Pd₂Nd₂S₇ (Fd3̄m), at 300 K; ML-DFT (r2SCAN); frequency at 90% cumulative lattice thermal conductivity: 110 cm⁻¹
FeBi₃SrS₆ (Pmc2₁), at 300 K; ML-DFT (r2SCAN); frequency at 90% cumulative lattice thermal conductivity: 104 cm⁻¹
AlY₅Se₉ (P4/mnc), at 300 K; ML-r2SCAN+rVV10; frequency at 90% cumulative lattice thermal conductivity: 105 cm⁻¹
Ca₅O₁₃P₃ (P6₃/m), at 300 K; ML-DFT (r2SCAN); frequency at 90% cumulative lattice thermal conductivity: 240 cm⁻¹
GaMg₂AgS₄ (I4̄2m), at 300 K; ML-DFT (r2SCAN); frequency at 90% cumulative lattice thermal conductivity: 154 cm⁻¹
Dy2B2SeO9 (C2/c), at 300 K; ML-r2SCAN+rVV10; frequency at 90% cumulative lattice thermal conductivity: 220 cm⁻¹
Ga₂Ba₂O₂Te₃ (C2/m), at 300 K; ML-r2SCAN+rVV10; frequency at 90% cumulative lattice thermal conductivity: 99 cm⁻¹
Al₅Y₃O₁₂ (P3̄m1), at 300 K; ML-DFT (r2SCAN); frequency at 90% cumulative lattice thermal conductivity: 202 cm⁻¹
LiTaN2 (C2/c), at 300 K; ML-DFT (r2SCAN); frequency at 90% cumulative lattice thermal conductivity: 270 cm⁻¹
V₃P₂O₈ (P4₃32), at 300 K; ML-r2SCAN+U; frequency at 90% cumulative lattice thermal conductivity: 153 cm⁻¹
Sb₂O₃ (C2/c), at 300 K; ML-DFT (r2SCAN); frequency at 90% cumulative lattice thermal conductivity: 312 cm⁻¹
C₅H₃Ag₂N₂O₅V (P1̄), at 300 K; ML-DFT (r2SCAN); frequency at 90% cumulative lattice thermal conductivity: 220 cm⁻¹
MnLa₂O₂Te₂ (Cmce), at 300 K; ML-DFT (r2SCAN); frequency at 90% cumulative lattice thermal conductivity: 245 cm⁻¹
Cu₂Be₂Ca₃P₄ (P3̄m1), at 300 K; ML-DFT (r2SCAN); frequency at 90% cumulative lattice thermal conductivity: 196 cm⁻¹
Ba2Ti4O9F2 (C2/m), at 300 K; ML-DFT (r2SCAN); frequency at 90% cumulative lattice thermal conductivity: 297 cm⁻¹
Ta₂ZrO₇ (Ima2), at 300 K; ML-DFT (r2SCAN); frequency at 90% cumulative lattice thermal conductivity: 292 cm⁻¹